SrAgTaSn<sub>2</sub> [I-4m2, tetragonal] / ML-r2SCAN / formation energy -0.19 eV/atom
Zr<sub>4</sub>RhMn<sub>3</sub> [Pmm2, orthorhombic] / ML-r2SCAN / formation energy -0.23 eV/atom